ML-r2SCAN+rVV10 gives the orthorhombic molybdenum digermanide (101)/zinc-blende boron nitride (110) interface (remark: this method failed a lab check) a work of separation of 1.23 J/m².
ML-r2SCAN+rVV10 predicts that the cubic strontium fluoride (110)/hexagonal boron nitride (0001) interface (remark: this method failed a lab check) has a work of separation of 0.30 J/m².
ML-r2SCAN+rVV10 gives P63mc CdS(10-10) on P63/mmc Ho(0001) (remark: this method failed a lab check) a work of separation of 2.39 J/m².
ML-r2SCAN+rVV10 predicts that the rhombohedral HgIn(112̄0)/hexagonal magnesium(0001) interface (remark: this method failed a lab check) has a work of separation of 1.18 J/m².
ML-r2SCAN+rVV10 predicts that Cmce Ta3I7(001) on I4/mcm TiSb2(112) (remark: this method failed a lab check) has a work of separation of 0.28 J/m².
ML-r2SCAN+rVV10 gives the cubic cadmium selenide (110)/cubic platinum diphosphide (110) interface (remark: this method failed a lab check) a work of separation of 1.08 J/m².
ML-r2SCAN+rVV10 gives the cubic ZrRu(110)/wurtz-stannite AgCd₂GaS₄(010) interface (remark: this method failed a lab check) a work of separation of 2.13 J/m².
ML-r2SCAN+rVV10 predicts that I4/mmm Ba2PbO4(001) on Fd-3m Ge(110), fit 3 (remark: this method failed a lab check) has a work of separation of 1.09 J/m².
ML-r2SCAN+rVV10 predicts that the rhombohedral magnesium titanate (011̄2)/rhombohedral NaErS₂(101̄4) interface (remark: this method failed a lab check) has a work of separation of 1.14 J/m².
ML-r2SCAN+rVV10 gives the face-centered cubic aluminum(110)/hexagonal indium nitride (112̄0) interface (remark: this method failed a lab check) a work of separation of 2.25 J/m².
ML-r2SCAN+rVV10 predicts that the orthorhombic lanthanum scandate (100)/orthorhombic antimony trisulfide (100) interface (remark: this method failed a lab check) has a work of separation of 0.63 J/m².
ML-r2SCAN+rVV10 predicts that the orthorhombic cobalt digermanide (201)/cubic lithium bromide (100) interface (remark: this method failed a lab check) has a work of separation of 0.32 J/m².